Estimates from a network trained on simulations for real and hypothetical materials.

ML-DFT (r2SCAN) run on Ca8LaMn2Fe2RhW in Pmc21, #26 finished: spin polarisation of the current = 6 %
ML-r²SCAN+U run on LuRh2S4 in Fd-3m, #227 finished: g(E_F) = 0.539 per eV per atom